Surrogate-model predictions

At the surrogate HSE06 level, Ga on Si's site next to interstitial Fe in α-quartz SiO2 [P3221] shows a stabilization energy of the pair in Ga_Si(-1) + Fe_i(+1) → Ga_Si–Fe_i(0) of 1.48 eV.